Calculated results with some random noise added

monoclinic HfO2 [P21/c], Ba on Hf's site next to Sc on Hf's site | approximate hybrid DFT (HSE06) (remark: the host may rearrange around Ba_Hf–Sc_Hf(-1); the host may rearrange around Ba_Hf(0)) | pairing energy ((Ba<sub>Hf</sub>–Sc<sub>Hf</sub>)′ formed from Ba<sub>Hf</sub><sup>×</sup> + Sc<sub>Hf</sub>′, isolated defects minus complex): 0.61 eV
4H-SiC, S-on-C substitution adjacent to an O-on-C substitution | approximate hybrid DFT (HSE06) | pairing energy (Fermi level at the conduction band minimum, isolated defects minus complex): 0.6 eV